Values estimated by a neural network for known or invented materials

## single-layer GaTe on a NbC (100) electrode
ML-r²SCAN+rVV10 results
unrelaxed W_sep: 0.52 J/m2

## single-layer SnO on a Re (10-10) electrode
ML-r²SCAN+rVV10 results
unrelaxed W_sep: 1.93 J/m2

## single-layer PtS2 on a Cd (0001) electrode
ML-r²SCAN+rVV10 results
unrelaxed W_sep: 0.58 J/m2

## single-layer h-BN on a HfTe2 electrode
ML-r²SCAN+rVV10 results
unrelaxed W_sep: 0.25 J/m2

## single-layer InSe on a Pt (111) electrode
ML-r²SCAN+rVV10 results
unrelaxed W_sep: 0.88 J/m2

## monolayer MoSSe (S side down) on IrO2(110)
ML-r²SCAN+rVV10 results
unrelaxed W_sep: 0.52 J/m2

## monolayer HfSe2 on Ni(100)
ML-r²SCAN+rVV10 results
unrelaxed W_sep: 1.34 J/m2

## single-layer PtTe2 on a Cd (10-10) electrode
ML-r²SCAN+rVV10 results
unrelaxed W_sep: 0.52 J/m2

## single-layer Sb2Te3 on an Ag (110) electrode
ML-r²SCAN+rVV10 results
unrelaxed W_sep: 0.87 J/m2

## single-layer PtS2 on a Zn (10-10) electrode
ML-r²SCAN+rVV10 results
unrelaxed W_sep: 0.51 J/m2

## single-layer HfSe2 on a Mo (111) electrode
ML-r²SCAN+rVV10 results
unrelaxed W_sep: 1.67 J/m2

## monolayer ZrS3 on Pd(100)
ML-r²SCAN+rVV10 results
unrelaxed W_sep: 2.33 J/m2

## single-layer BiOBr on a Cu (100) electrode
ML-r²SCAN+rVV10 results
unrelaxed W_sep: 0.50 J/m2

## monolayer InSe on NbC(100)
ML-r²SCAN+rVV10 results
unrelaxed W_sep: 0.53 J/m2

## single-layer PdSe2 on a 1T-TaS2 electrode
ML-r²SCAN+rVV10 results
unrelaxed W_sep: 0.29 J/m2

## monolayer MoSi2N4 on Sc(10-10)
ML-r²SCAN+rVV10 results
unrelaxed W_sep: 0.48 J/m2

## single-layer HfSe2 on an IrTe2 electrode
ML-r²SCAN+rVV10 results
unrelaxed W_sep: 0.28 J/m2

## single-layer PtTe2 on a Ti2CCl2 electrode
ML-r²SCAN+rVV10 results
unrelaxed W_sep: 0.22 J/m2

## monolayer WS2 on As(0001)
ML-r²SCAN+rVV10 results
unrelaxed W_sep: 0.27 J/m2

## single-layer GeSe on a Cu (100) electrode
ML-r²SCAN+rVV10 results
unrelaxed W_sep: 1.34 J/m2

## single-layer BiOI on a Cr (110) electrode
ML-r²SCAN+rVV10 results
unrelaxed W_sep: 0.99 J/m2

## monolayer ZrSe3 on Ag(110)
ML-r²SCAN+rVV10 results
unrelaxed W_sep: 1.18 J/m2

## monolayer MoSSe (S side down) on Sb(01-12)
ML-r²SCAN+rVV10 results
unrelaxed W_sep: 0.37 J/m2

## single-layer WSSe (Se side down) on an AuIn2 (111) electrode
ML-r²SCAN+rVV10 results
unrelaxed W_sep: 0.39 J/m2